Predictions of a model fitted to DFT for known or invented materials (not first-principles results):

Compound & Method & Remark & Reversible work per unit area to separate the interface into two free surfaces [J/m²] \\
\hline
Fe(110) on BaO(001) (rock salt structure) & ML-r2SCAN+rVV10 & this method failed a lab check & 1.09 \\
Al(001) on Sn-ended SrSnO3(010) (orthorhombic perovskite structure) & ML-r2SCAN+rVV10 & this method failed a lab check & 2.38 \\
Rh(001)/ZrC(001) interface & ML-r2SCAN+rVV10 & this method failed a lab check & 3.77 \\
In(101)/LaScO3(100) interface & ML-r2SCAN+rVV10 & this method failed a lab check & 0.78 \\
Au(001)/MgF2(101) interface & ML-r2SCAN+rVV10 & this method failed a lab check & 0.45 \\
Al3Sc(111)/TaSi2(10−11) interface & ML-r2SCAN+rVV10 & this method failed a lab check & 2.67 \\
In(101) on InTaO4(010) (wolframite structure) & ML-r2SCAN+rVV10 & this method failed a lab check & 0.84 \\
Ru(0001)/Al-terminated AlB2(10−14) interface & ML-r2SCAN+rVV10 & this method failed a lab check & 3.93 \\
Mo(110) on La2SiO5(−101) (X1 oxyorthosilicate structure) & ML-r2SCAN+rVV10 & this method failed a lab check & 1.38 \\
Pd(111)/β-gallia-structured Al2O3(100) interface & ML-r2SCAN+rVV10 & this method failed a lab check & 0.78 \\
Ag(111) on TiN(001) (rock salt structure) & ML-r2SCAN+rVV10 & this method failed a lab check & 1.39 \\
CuZn(110)/Li3PO4(010) interface & ML-r2SCAN+rVV10 & this method failed a lab check & 0.48 \\